Estimates for ideal, clean interfaces

At the surrogate r²SCAN+rVV10 level, Ta2Ni(110) deposited on hexagonal MoS2(0001) (remark: this method failed a lab check: work of separation) shows an ideal work of separation of 1.96 J/m². At the surrogate r²SCAN+rVV10 level, Sc2O2S(0001) deposited on Ge2As2Te5(0001) shows an ideal work of separation of 0.26 J/m². At the surrogate r²SCAN+rVV10 level, Cmcm YGe(111) on Fm-3m KBr(100) (remark: this method failed a lab check: work of separation) shows an ideal work of separation of 0.44 J/m². At the surrogate r²SCAN+rVV10 level, V5Si3(100) deposited on MgSb2O6(100) (remark: this method failed a lab check: work of separation) shows an ideal work of separation of 3.97 J/m². At the surrogate r²SCAN+rVV10 level, IrO2(110) deposited on MgRh2O4(100) (remark: this method failed a lab check: work of separation) shows an ideal work of separation of 3.49 J/m². According to surrogate r²SCAN+rVV10, In(001) deposited on NaScO2(10-14) (remark: this method failed a lab check: work of separation) has an ideal work of separation of 0.51 J/m². At the surrogate r²SCAN+rVV10 level, SnS(100) deposited on YOF(0001) shows an ideal work of separation of 0.33 J/m². At the surrogate r²SCAN+rVV10 level, Ta2C(0001) deposited on KMgF3(100) (remark: this method failed a lab check: work of separation) shows an ideal work of separation of 0.91 J/m².